Surrogate-model predictions

Calculations on Fm-3m Ir(100) on I4/mcm W5Si3(100) with surrogate r2SCAN+rVV10 yield an interfacial work of separation of 4.3 J/m2.
With surrogate r2SCAN+rVV10, we obtain for Pm-3m ZrRu(110) on Pn-3m SiC2N4(110) (remark: this method failed a lab check: work of separation) an interfacial work of separation of 1.3 J/m2.
With surrogate r2SCAN+rVV10, we obtain for R-3c Al₆Ge₅(10-11) covered by Pnnm OsP₂(010) an interfacial work of separation of 1.9 J/m2.
Calculations on Cmcm ZrSi₂(010) covered by Fd-3m LiGa(111) with surrogate r2SCAN+rVV10 yield an interfacial work of separation of 1.9 J/m2.